ML estimates for known or invented materials (not calculations):

Crystal, Symmetry, System, Theory, Remark, Result
Ag (001)/OsB2 (210) stack, -, -, ML-r2SCAN+rVV10, this method failed a lab check, work of separation W_sep 2.28 J/m2
tetragonal Sr3Ga2O6, "I4/mmm, No. 139", H interstitial (H_{i}), "an ML model of the study of a defect (r2SCAN, against HSE06's band edges)", further charges may be stable, defect formation enthalpy at mid-gap E_F under the growth conditions most favourable to the defect 0.47 eV
Ra3CoAs2O9, P-3m1, -, ML-r2SCAN+U, -, estimated energy band gap 0.32 eV
GaP/In0.0625Ga0.9375As0.1875P0.8125 on InP(001), -, -, ML-HSE06 + spin-orbit coupling, this method failed a lab check, E_v(GaP) - E_v(In0.0625Ga0.9375As0.1875P0.8125) -0.03 eV
cubic titanium (Ti), "I-43m, No. 217", dilute Si solute, ML-r²SCAN, -, solution energy relative to the elemental solute -1.49 eV
rhombohedral Sr3NiAs6O18I2, "R3, No. 146", -, ML-r2SCAN+rVV10, -, bulk modulus B 61 GPa
monoclinic Y4PtTeSe2, "P2/m, No. 10", -, ML-r2SCAN+rVV10, -, shear modulus 36.8 GPa
amorphous Sn0.7Ta0.3O2.15 on GaN, -, -, ML-r2SCAN with hybrid band edges, a learned potential made the glass; this method failed a lab check, electron injection barrier -0.28 eV